Compound & Space group & Method & Remark & Predicted band-gap energy [eV] \\
\hline
LaNdRhIrO6 & R3 & ML-HSE06 hybrid DFT & 4f levels left out & 2.32 \\
La2Mg3Ga8SiAs7P7 & P21 & ML-HSE06+D3 & - & 1.21 \\
Sr$_{2}$ZnO$_{2}$Te & P4/mbm, no. 127 & ML-HSE06 hybrid DFT & - & 2.11 \\
RuMo$_{7}$Si$_{8}$O$_{32}$ & I$\bar{4}$2m, no. 121 & ML-HSE06 hybrid DFT & - & 1.56 \\
Sc4Zr3N8 & C2/m & ML-HSE06 hybrid DFT & - & 1.01 \\
ScTi2NbC4 & P2/m & ML-HSE06 hybrid DFT & - & 0.00 \\
Mg$_{4}$Zn$_{2}$Ni$_{3}$H & Immm, no. 71 & ML-HSE06 hybrid DFT & - & 0.00 \\
Li$_{2}$TeCl$_{6}$ & Amm2, no. 38 & ML-HSE06 hybrid DFT & - & 3.35 \\
Cs2HgS3SeSn & Cm & ML-G0W0 with spin-orbit coupling & - & 3.21 \\
La$_{2}$Te$_{3}$ & R$\bar{3}$m, no. 166 & ML-DD-RSH-CAM with spin-orbit coupling & - & 1.92 \\
K2As2P & Fmmm & ML-HSE06 hybrid DFT & - & 0.99 \\
Sr3Li3GaI10 & P21 & ML-HSE06 hybrid DFT & - & 3.90 \\
SrMg$_{2}$WN$_{4}$ & Pmn2$_{1}$, no. 31 & ML-DD-r2SCANH with spin-orbit coupling & - & 4.67 \\
AgCo3Ti2Se8 & R3m & ML-HSE06 hybrid DFT & - & 0.19 \\
Ti5Rh6Ge & Immm & ML-HSE06 hybrid DFT & - & 0.00 \\
Ba$_{2}$GaMoO$_{6}$ & I4/mmm, no. 139 & ML-HSE06 hybrid DFT & - & 1.60 \\
LaBiAl$_{2}$O$_{6}$ & Cmc2$_{1}$, no. 36 & ML-DD-RSH-CAM with spin-orbit coupling & - & 4.92 \\
Al$_{2}$Si$_{2}$Se$_{7}$ & C2, no. 5 & ML-DD-RSH-CAM & - & 3.47 \\
RbIn(SO4)2 & P-1 & ML-HSE06 hybrid DFT & - & 6.07 \\
InGa2AlO6 & C2/c & ML-HSE06 hybrid DFT & - & 3.82 \\
Ti$_{6}$Mn$_{16}$InGa & P$\bar{6}$2m, no. 189 & ML-HSE06 hybrid DFT & - & 0.00 \\
Y$_{5}$ZrZn$_{4}$ & P4/mmm, no. 123 & ML-HSE06 hybrid DFT & - & 0.00 \\
Na$_{4}$Ca$_{2}$Y$_{6}$NiI$_{18}$ & Pm, no. 6 & ML-G0W0 with spin-orbit coupling & - & 1.48 \\
Ru$_{3}$Y$_{2}$Sb$_{5}$ & I$\bar{4}$3m, no. 217 & ML-HSE06 hybrid DFT & - & 0.00 \\
K$_{2}$Na$_{2}$TeS & P4mm, no. 99 & ML-HSE06 hybrid DFT & - & 3.02 \\
Y$_{6}$PdS$_{4}$ & Cmcm, no. 63 & ML-HSE06 hybrid DFT & - & 0.00 \\
Cs$_{3}$Bi$_{2}$F$_{9}$ & P321, no. 150 & ML-HSE06 hybrid DFT & - & 5.66 \\
Mg$_{3}$SiO & R$\bar{3}$m, no. 166 & an ML model of an optimally tuned hybrid with spin-orbit coupling & - & 1.00 \\
K5NaI6 & C2/m & ML-HSE06 hybrid DFT & - & 4.93 \\
As$_{2}$SeO$_{6}$F$_{2}$ & Aea2, no. 41 & ML-HSE06 hybrid DFT & - & 5.10 \\
YTa$_{4}$Bi$_{3}$O$_{16}$ & I4$_{1}$/amd, no. 141 & ML-HSE06 hybrid DFT & - & 4.32 \\
MnLa$_{2}$SeO$_{8}$ & Cmmm, no. 65 & ML-HSE06 hybrid DFT & - & 2.19 \\